Surrogate-model predictions for known or invented materials.

CaMgZrRh (space group P4/m) by ML-r²SCAN => ω$_{p}$ 2.88 eV
GaPtYLa (space group F$\bar{4}$3m) by ML-r²SCAN => ω$_{p}$ 4.66 eV
Ga$_{2}$Zn$_{6}$Au (space group Immm) by ML-r²SCAN => ω$_{p}$ 6.80 eV
PdGa$_{21}$Zr$_{6}$Mg$_{12}$Ca$_{2}$ (space group I4/mmm) by ML-r²SCAN => ω$_{p}$ 3.31 eV
Ti8Co4MoW3N20 (space group C2/m) by ML-r²SCAN => ω$_{p}$ 1.75 eV
ZrV$_{2}$Te$_{2}$Pd$_{3}$ (space group I4/mmm) by ML-r²SCAN => ω$_{p}$ 2.19 eV
NiBSb$_{2}$ (space group I4/mmm) by ML-r²SCAN+rVV10 => ω$_{p}$ 5.23 eV
NiPd2 (space group Pnma) by ML-r²SCAN => ω$_{p}$ 4.91 eV
Rb4NaCe3Se8 (space group R-3m) by ML-r²SCAN+rVV10 => ω$_{p}$ 0.27 eV
LaZrScZnGe$_{4}$Ru (space group Pmm2) by ML-r²SCAN => ω$_{p}$ 3.03 eV
Pd$_{3}$Sr$_{2}$Si$_{2}$ (space group C2/m) by ML-r²SCAN => ω$_{p}$ 3.54 eV
Ag$_{2}$FeV (space group P4/mmm) by ML-r²SCAN => ω$_{p}$ 4.11 eV
Ag$_{4}$Co$_{2}$Al$_{11}$Hf$_{4}$Ca$_{4}$ (space group I4/mmm) by ML-r²SCAN => ω$_{p}$ 2.58 eV
Ta4NbW3 (space group Pmmm) by ML-r²SCAN => ω$_{p}$ 7.09 eV
Y7Al2Ga5AgPt6 (space group P4/m) by ML-r²SCAN => ω$_{p}$ 3.21 eV
Bi$_{8}$Ti$_{3}$Au (space group P3m1) by ML-r²SCAN => ω$_{p}$ 2.65 eV
Cr$_{2}$CuTe$_{4}$ (space group Imm2) by ML-r²SCAN+rVV10 => ω$_{p}$ 2.50 eV
PtNiSi (space group Pnma) by ML-r²SCAN => ω$_{p}$ 4.05 eV
IrBa$_{2}$O$_{4}$ (space group C2/c) by ML-r²SCAN => ω$_{p}$ 0.76 eV
Ga$_{3}$Ni$_{5}$La$_{2}$ (space group Ibam) by ML-r²SCAN => ω$_{p}$ 2.76 eV
Pd$_{3}$IrBa$_{2}$Sb$_{4}$ (space group P$\bar{4}$m2) by ML-r²SCAN => ω$_{p}$ 3.78 eV
Hf$_{8}$PdAs$_{4}$Te$_{8}$ (space group R$\bar{3}$m) by ML-r²SCAN => ω$_{p}$ 2.73 eV
AuPd$_{9}$Co$_{2}$ (space group P4/mmm) by ML-r²SCAN => ω$_{p}$ 5.36 eV
Zn$_{2}$Cu$_{2}$Sr$_{3}$Si$_{4}$ (space group Pm) by ML-r²SCAN => ω$_{p}$ 3.47 eV